Estimates for ideal, clean interfaces

LaNbO4 (110) grown on AlN (0001)A was studied in estimated r²SCAN+rVV10, where its interface separation energy equals 1.89 J m-2.